Q: What does ML-r²SCAN+rVV10 give for 1L-ZrNCl supported on HfN(100)?
A: The unrelaxed work of adhesion is 1.5 J m⁻².